Q: What does an ML model of the study of adsorption in HSE06+D4 (starting from r2SCAN's structures) give for the tetragonal InTi₂Zr₂(110) surface (I4/mmm)?
A: The hydrogen adsorption energy E_ads at the HSE06-D4 level is -1.33 eV.

Q: What does ML-DFT-r2SCAN give for the orthorhombic CSr₂(111) surface (Pbcn)?
A: The r2SCAN-calculated hydrogen adsorption energy ΔE_H is -0.83 eV.

Q: What does ML-RPBE give for the tetragonal Ga₅HfSc₄(112) surface (P4/mmm)?
A: The O adsorption energy (RPBE) is -2.62 eV.

Task: estimate the ML-DFT-r2SCAN result for the trigonal Bi₂UY(101̄0) surface (P3̄m1).
Answer: r2SCAN-calculated hydrogen adsorption energy ΔE_H -0.56 eV